| Crystal | Space group | Method | Elastic stiffness constant C13 [GPa] |
|---|---|---|---|
| Ba₂GeO₄ | #70 | ML-r2SCAN | 51 |
| TmAlO3 | Pnma | ML-r2SCAN | 142 |
| CaLa₂Mg | #99 | ML-r2SCAN | 20 |
| Ba₈Tl₃Ir₆O₁₀ | #166 | ML-r2SCAN+rVV10 | 43 |
| RbSrAs | P4/nmm | ML-r2SCAN+rVV10 | 13 |
| V₄WRu | #123 | ML-r2SCAN | 161 |
| Ti₂AgGa | #123 | ML-r2SCAN | 96 |
| Ni₃TeO₆ | #148 | ML-r2SCAN+U | 115 |
| YPdIn4Ga2 | P4/mmm | ML-r2SCAN | 60 |
| Pd3SnSe4 | I-42m | ML-r2SCAN | 70 |
| Ba₂ZnNiO₅ | #189 | ML-r2SCAN+U | 49 |
| ZnP2N4 | R-3 | ML-r2SCAN | 124 |